Within ML-r2SCAN+rVV10, Nb3ZnCd3NiTe16 (Pm) is found to have an interband part of Im ε(ω) at a photon energy of 0.75 eV of 13.7. Within ML-DFT-r2SCAN, GeIr2O6 (I4/m) is found to have a density of 8.94 g/cm3. Within ML-DFT-r2SCAN, Ta3As3P3RhO24 (R3m) is found to have an elastic constant C12 of 55 GPa. Y2CuSi4O12 (P-1) (calculated at 300 K) was studied in ML-DFT-r2SCAN, where its ω at 90% κph accumulation equals 256 1/cm. Within ML-r2SCAN+rVV10, Au(111) on Ti5Si3(10−10) (Mn5Si3 structure) (remark: this method failed a lab check) is found to have a work of adhesion (limited to the metal's work of cohesion) of 2.45 J/m². Within ML-DFT-r2SCAN, LiCaPS4 (I-4) is found to have a polaronic hole mass of 2.92 m_0. Pa2OCl8 (C2/m) was studied in ML-r2SCAN with spin–orbit coupling, where its r2SCAN-calculated gap including spin-orbit effects equals 2.39 eV. Within ML-r2SCAN+rVV10, H18PbC16IO3 (P21/c) is found to have a heat of formation with spin-orbit effects included of -0.18 eV atom⁻¹. Mn3Zn4Cu2 (C2/m) was studied in ML-DFT-r2SCAN, where its visible light transmittance of a 10 nm film equals 28.1 %. Within ML-DFT-HSE06, Mg3PAs (Pm-3m) is found to have an estimated smallest valence-to-conduction band separation at the same k-point of 1.94 eV. the (100) Hf3AlN surface (Cmcm) was studied in ML-DFT-r2SCAN, where its isotropic part of the surface stress tensor (positive for tension) equals 1.98 N/m. Li2MnTeSe4 (Pmn21) was studied in ML-r2SCAN+rVV10, where its logarithmic derivative of the magnetic moment with respect to volume equals 0.14. Within ML-DFT-r2SCAN, Sr6Ca4Fe3Mo6 (Amm2) is found to have a largest site-resolved magnetic moment of 2.68 μ_B. Within ML-r2SCAN+rVV10, HgAl4P4Se (R3m) is found to have a B of 77 GPa. La31Sc (Pm-3m) was studied in ML-DFT-r2SCAN, where its interband part of Im ε(ω) at a photon energy of 2 eV equals 20.5. the (20-1) ordered Mg0.875Zn0.0625Hg0.0625Te0.5Se0.5 surface (P21) was studied in ML-r2SCAN+rVV10, where its estimated surface gap equals 1.91 eV.